a-N-Al-H (34 at.% Al and 24 at.% H, balance N, 2.062 g/cc); ML-r²SCAN with HSE06's shift (remark: a learned potential made the glass; this method failed a lab check); refractive index at 633 nm: 1.849
Y8Ge3Se3Zn (No. 146); ML-r²SCAN+rVV10; interband ε2 (1.25 eV): 15.7